ML-r2SCAN predicts that tetragonal LaCo2Na2 (space group No. 139) has a reflectance (dip in reflectance) of 47.7 %.
ML-r2SCAN gives cubic Bi12TiO20 (space group No. 197) a largest shear thickness coupling k2 of 15.1 %.
ML-r2SCAN gives rhombohedral Ca4Si2Pd3Pt9 (space group No. 166) a formation energy with spin-orbit coupling of -0.88 eV/atom.
ML-HSE06 gives Cs15ScS32 (space group P1) a density of 3.07 g/cm³.